Surrogate-model predictions

{"formula": "MgTe2(100)/t-ZrO2(001)", "xc": "ML-estimated r2SCAN+rVV10", "interfacial work of separation [J/m²]": 0.68}
{"formula": "ZnO(10-10)/YVO4(110)", "xc": "ML-estimated r2SCAN+rVV10", "interfacial work of separation [J/m²]": 1.03}
{"formula": "LaOF(100)/MoO3(100)", "xc": "ML-estimated r2SCAN+rVV10", "interfacial work of separation [J/m²]": 0.51}
{"formula": "Ni3Sn4(20-1)/Pt(111)", "xc": "ML-estimated r2SCAN+rVV10", "interfacial work of separation [J/m²]": 3.32}
{"formula": "In(110)/Tm(0001)", "xc": "ML-estimated r2SCAN+rVV10", "interfacial work of separation [J/m²]": 2.42}
{"formula": "Bi(0001)/AlN(10-10)", "xc": "ML-estimated r2SCAN+rVV10", "remark": "this method failed a lab check: work of separation", "interfacial work of separation [J/m²]": 0.58}
{"formula": "ScPt3(100)/Ag(111)", "xc": "ML-estimated r2SCAN+rVV10", "interfacial work of separation [J/m²]": 2.86}
{"formula": "P63/mcm Y5Si3(10-10) on P4/mmm BaNb4O6(100)", "xc": "ML-estimated r2SCAN+rVV10", "interfacial work of separation [J/m²]": 2.54}
{"formula": "RbAlF4(001)/rhombohedral Ga2O3(01-12)", "xc": "ML-estimated r2SCAN+rVV10", "interfacial work of separation [J/m²]": 0.31}
{"formula": "InP(110)/Cu3TaTe4(110)", "xc": "ML-estimated r2SCAN+rVV10", "interfacial work of separation [J/m²]": 0.74}
{"formula": "Cu2CdSiS4(010)/RbCaF3(100)", "xc": "ML-estimated r2SCAN+rVV10", "interfacial work of separation [J/m²]": 0.37}
{"formula": "TiN(001) on Re-ended ReB2(0001) (rhenium diboride structure)", "xc": "ML-estimated r2SCAN+rVV10", "remark": "this method has passed no lab check, and failed one on pairs that react", "interfacial work of separation [J/m²]": 2.96}